# Machine-learning estimates for materials that may not exist

compound & space group & theory & result \\
\hline
Ba₄Pd₃Si & No. 25 & ML-DFT-r2SCAN & lowest bare plasma energy over all polarisations 1.1 eV \\
LaSbAg & C2/m & ML-DFT-r2SCAN & worst-axis ρ_0λ 211 ×10⁻¹⁶ Ω m² \\